Machine-learning estimates, not calculations

surrogate hybrid DFT (HSE06) run on HfO₂ (space group Pca2₁), V_O–B_Hf complex (remark: shallow levels aren't counted) finished: transition level ε(4−/3−) measured from the VBM = 5.66 eV